Estimates, from a fitted model

Columns: ML-estimated band gap [electron volts]; ML-estimated temperature of fusion [K]
Cs₂GaCl₅ 5.46, 702
Rb₃CuBi₃Se₈ 0.85, 934
Rb₂RuI₆O₁₈ 2.18, 703
BaCaSiS₄ 4.07, 1568
LaVBr₅O₁₆ 3.53, 625
Li2EuGe0.95Sn0.05S4 (I-42m) 2.49, 1284
CsSmBr₂O 4.68, 1199
BrO₂PbSc 3.42, 1464
CsCdAs₃O₉ 4.28, 1220
ordered ZnSn₀.₅Ge₀.₅As₂ 0.86, 1083
FeIO 1.83, 1122
InGaSb₃Al 0.88, 906
Sr₂SiTe₂Se₂ 1.86, 1303
LiAu(IO₃)₄ (#1) 2.69, 646
AlAs₀.₅Sb₀.₅ 1.69, 1493
GaNaSe₂ 2.93, 1042